Estimates, from a fitted model

For each compound: ML-estimated a-axis length [nm]; ML-estimated total thermal conductivity [W/(cm K)]; ML-estimated enthalpy of formation [eV/atom]; ML-estimated Debye temperature [K]
I4/mcm Ce10B5Cl4 = 0.72 0.030 -1.11 242
hexagonal Ho-Mo-Sn compound HoMoSn (P6₃mc) = 0.560 0.052 -0.45 263
rhombohedral LiVSe₃ (lithium vanadium selenide) (R3̄) = 0.631 0.010 -0.86 209
P63/mmc Au0.99Pd0.01SbSr = 0.469 0.018 -0.86 212
P4/mcc KYSi8O8 = 0.97 0.039 -2.05 521
cubic KBr₀.₃₅Cl₀.₆₅ (Fm3̄m) = 0.628 0.033 -2.19 205
trigonal MgTlAs₃S₆ (P31c) = 0.84 0.0074 -0.48 207
trigonal BiCrSeO₆ (P3̄1c) = 0.499 0.031 -1.40 423
cubic Cs₃HS (Pm3̄m) = 0.535 0.0068 -0.86 128
I4mm Ba2Sr2SbBiO = 0.503 0.0074 -1.70 193
cubic Ba-La-Au compound Ba₂₃La₆₅Au₁₂ (Fm3̄m) = 1.06 0.027 -0.23 130
rhombohedral Co₃Zr₂Se₂ (cobalt zirconium selenide) (R3̄m) = 0.65 0.027 -0.77 328
Pm-3m Rb3TeH = 0.543 0.009 -0.82 154
hexagonal Zr-Rh compound Zr₅Rh₃ (P6₁22) = 0.71 0.061 -0.67 186
hexagonal Ho-Ru-Al compound Ho₁₁.₉₃RuAl₁.₀₇ (P6₃/mmc) = 0.94 0.018 -0.22 193
hexagonal TbPd₆Si₄ (terbium palladium silicide) (P6̄m2) = 0.79 0.15 -0.81 306